Properties predicted by machine learning for possibly hypothetical materials.

## Ia-3 Dy2O3(110) on I41/amd HfSiO4(101)
ML-r2SCAN+rVV10 results
remark: this method failed a lab check
work of separation: 2.69 J/m^2

## CaS(100) [Fm3̄m] deposited on Cu₃TaTe₄(100) [P4̄3m]
ML-r2SCAN+rVV10 results
remark: this method failed a lab check
work of separation: 0.78 J/m^2